Surrogate-model predictions

We ran estimated r2SCAN+rVV10 on a SrMg2Sb2(0001)/CaMg2Bi2(0001) junction and found that its work of separation is 1.29 J/m².
When Fd-3m NdMg2(111) on Pm-3m TiIr3(111) is calculated with estimated r2SCAN+rVV10, the work of separation is 3.4 J/m².
We ran estimated r2SCAN+rVV10 on a CuInS2(110)/Sc2Se3(001) junction and found that its work of separation is 1.22 J/m².
When a Cr5B3(112)/RuAl(111) junction is calculated with estimated r2SCAN+rVV10, the work of separation is 5.38 J/m².
We ran estimated r2SCAN+rVV10 on a Ru5Si3(010)/ZrRu(110) junction and found that its work of separation is 4.28 J/m².
We ran estimated r2SCAN+rVV10 on an Y2C(0001)/K2UO4(001) junction (remark: this method failed a lab check: work of separation) and found that its work of separation is 1.28 J/m².
We ran estimated r2SCAN+rVV10 on a Ni2Si(100)/Fe3Al2Si4(001) junction and found that its work of separation is 4.29 J/m².
When an α-W(100)/Pd2Ge(10-10) junction is calculated with estimated r2SCAN+rVV10, the work of separation is 4.28 J/m².
When Mg(0001) on CaWO4(112) (scheelite structure) is calculated with estimated r2SCAN+rVV10 (remark: this method failed a lab check: a work of adhesion's change between two substrates), the work of separation is 0.63 J/m².
We ran estimated r2SCAN+rVV10 on a CoSi2(110)/Ni3P(100) junction and found that its work of separation is 3.39 J/m².
We ran estimated r2SCAN+rVV10 on a Sr2Ta2O7(010)/ZrGeTe4(010) junction and found that its work of separation is 0.24 J/m².
We ran estimated r2SCAN+rVV10 on an AlB2-type YSi2(11-20)/TmAu(100) junction and found that its work of separation is 2.47 J/m².